YSc3Sb4 (Cmmm) was studied in ML-hybrid DFT (HSE06), where its predicted band gap equals 0.00 eV.
KNaPbF6 (P-31c) was studied in ML-DFT (r2SCAN), where its mean lattice thermal conductivity with one isotope of each element at 300 K by the Boltzmann equation in r2SCAN equals 1.05 W/(m K).
Vacancy-mediated O self-diffusion in HfBa4O6 (R-3c) (ion charge: -2, path: the easiest) was studied in ML-HSE06 on a learned potential's paths, where its migration barrier equals 0.52 eV.
Within ML-DFT (r2SCAN), Bi2TaLu6 (P-62m) is found to have a plasma frequency of 1.74 eV.
Hf2PdO6 (P42/mnm) was studied in ML-DFT (r2SCAN), where its bulk modulus equals 222 GPa.
Within ML-DFT (r2SCAN), the (110) surface of CaY2Ti4O12 (P4/nbm) is found to have an ionization energy of 6.26 eV.
Within ML-HSE06 with spin–orbit coupling, the InxAl1−xAs (x = 0.4375)–AlAs1−xSbx (x = 0.75) heterointerface, strained to GaSb (001) (remark: this method failed a lab check) is found to have a hole barrier from the first layer into the second of -0.22 eV.
Within ML-r2SCAN+rVV10, Y2Ga4O9 (Pbam) is found to have a bulk modulus of 150 GPa.